Estimated by a model fitted to DFT

According to surrogate r2SCAN+rVV10, orthorhombic CrB(010) on hexagonal CuScO₂(101̄0) (remark: this method failed a lab check: work of separation) has an ideal work of separation (W_sep) of 2.06 J/m^2. At the surrogate r2SCAN+rVV10 level, P63/mmc Sr(10-11) on P4/nmm ThOTe(001) (remark: this method failed a lab check: work of separation) shows an ideal work of separation (W_sep) of 0.99 J/m^2. According to surrogate r2SCAN+rVV10, tetragonal W₅Si₃(110) on tetragonal W₂B(211) has an ideal work of separation (W_sep) of 5.22 J/m^2. According to surrogate r2SCAN+rVV10, Fm-3m Cu(110) on R-3m RbSmS2(0001) (remark: this method failed a lab check: work of separation) has an ideal work of separation (W_sep) of 0.35 J/m^2. According to surrogate r2SCAN+rVV10, cubic CoSi(100) on cubic LaTe(100) has an ideal work of separation (W_sep) of 2.22 J/m^2. At the surrogate r2SCAN+rVV10 level, P-421c Pd4S(110) on P6/mmm ZrB2(11-20) shows an ideal work of separation (W_sep) of 4.46 J/m^2. At the surrogate r2SCAN+rVV10 level, tetragonal Zr₃Si(100) on cubic Si(100) (remark: this method failed a lab check: work of separation) shows an ideal work of separation (W_sep) of 3.66 J/m^2. According to surrogate r2SCAN+rVV10, Fm-3m HoN(100) on I4/mmm Rb2CaH4(001) has an ideal work of separation (W_sep) of 0.39 J/m^2. According to surrogate r2SCAN+rVV10, A15 Nb₃Au(100) on hexagonal MnAs(101̄0) has an ideal work of separation (W_sep) of 2.78 J/m^2. At the surrogate r2SCAN+rVV10 level, β′-NbRu(110) on CrB-type TaB(111) shows an ideal work of separation (W_sep) of 5.42 J/m^2. At the surrogate r2SCAN+rVV10 level, F-43m VFeSb(110) on P-4m2 InGaP2(112) [zincblende (110)] shows an ideal work of separation (W_sep) of 2.53 J/m^2. At the surrogate r2SCAN+rVV10 level, CsCl-type YbIn(110) on A15 Nb₃Au(110) shows an ideal work of separation (W_sep) of 3.17 J/m^2. At the surrogate r2SCAN+rVV10 level, zinc-blende ZnTe(110) on orthorhombic Zn₂SnO₄(100) [spinel (110)] shows an ideal work of separation (W_sep) of 0.98 J/m^2. At the surrogate r2SCAN+rVV10 level, hexagonal VB₂(101̄1) on cubic LuS(100) shows an ideal work of separation (W_sep) of 2.15 J/m^2. At the surrogate r2SCAN+rVV10 level, hexagonal Nb₂GaC(0001) on L12 Ni₃Si(111) shows an ideal work of separation (W_sep) of 4.94 J/m^2. According to surrogate r2SCAN+rVV10, orthorhombic Ti₆Ge₅(010) on tetragonal HfH₂(101) has an ideal work of separation (W_sep) of 2.58 J/m^2. At the surrogate r2SCAN+rVV10 level, monoclinic Co₂Al₉(101) on cubic Rb₂Te(111) (remark: this method failed a lab check: work of separation) shows an ideal work of separation (W_sep) of 0.65 J/m^2. At the surrogate r2SCAN+rVV10 level, α-Ti₃AlC₂(0001) on α-MoB(001) shows an ideal work of separation (W_sep) of 5.18 J/m^2. According to surrogate r2SCAN+rVV10, Ir(111) on Si-terminated A15-type V₃Si(111) (remark: this method has passed no lab check, and failed one on pairs that react) has a separation work of 5.02 J/m^2. At the surrogate r2SCAN+rVV10 level, tetragonal Cu₂CdSnS₄(001) on tetragonal MgAs₄(100) shows an ideal work of separation (W_sep) of 0.71 J/m^2. According to surrogate r2SCAN+rVV10, P4/mmm NbIr(101) on R-3m MgCN2(11-20) (remark: this method failed a lab check: work of separation) has an ideal work of separation (W_sep) of 1.28 J/m^2. According to surrogate r2SCAN+rVV10, tetragonal MoO₂(100) on C49 ZrSi₂(010) has an ideal work of separation (W_sep) of 2.45 J/m^2. According to surrogate r2SCAN+rVV10, antiperovskite Ti₃InN(100) on orthorhombic SrNbO₃(010) has an ideal work of separation (W_sep) of 3.98 J/m^2. According to surrogate r2SCAN+rVV10, tetragonal Mo₅Si₃(110) on tetragonal Nb₅Si₃(110) has an ideal work of separation (W_sep) of 5.64 J/m^2. At the surrogate r2SCAN+rVV10 level, hexagonal MoC(101̄0) on monoclinic ZrO₂(110) (remark: this method failed a lab check: work of separation) shows an ideal work of separation (W_sep) of 1.27 J/m^2. According to surrogate r2SCAN+rVV10, hexagonal YB₂(112̄0) on α-CdP₂(100) (remark: this method failed a lab check: work of separation) has an ideal work of separation (W_sep) of 1.54 J/m^2. According to surrogate r2SCAN+rVV10, Fe(110) on ruthenium diboride-type OsB₂(210) (remark: this method has passed no lab check, and failed one on pairs that react) has a separation work of 3.76 J/m^2. At the surrogate r2SCAN+rVV10 level, cubic Mg₃NF₃(100) on half-Heusler YPtSb(100) shows an ideal work of separation (W_sep) of 0.87 J/m^2. At the surrogate r2SCAN+rVV10 level, rhombohedral Al₄C₃(0001) on trigonal SnSe₂(0001) shows an ideal work of separation (W_sep) of 0.4 J/m^2. According to surrogate r2SCAN+rVV10, tetragonal YSi₂(001) on cubic LaRh₂(100) has an ideal work of separation (W_sep) of 4 J/m^2. According to surrogate r2SCAN+rVV10, cubic TmAu(100) on hexagonal Be(0001) has an ideal work of separation (W_sep) of 2.9 J/m^2. According to surrogate r2SCAN+rVV10, tetragonal CuAl₂(101) on PuBr3-type DyCl₃(001) (remark: this method failed a lab check: work of separation) has an ideal work of separation (W_sep) of 0.38 J/m^2.